Machine-learning estimates, not calculations

{"compound": "Ti(0001)/YH2(111)", "method": "ML-r2SCAN+rVV10", "work of separation [J/m²]": 2.4}
{"compound": "HfW2(111)/Cs2GeF6(111)", "method": "ML-r2SCAN+rVV10", "remark": "this method failed a lab check: work of separation", "work of separation [J/m²]": 0.96}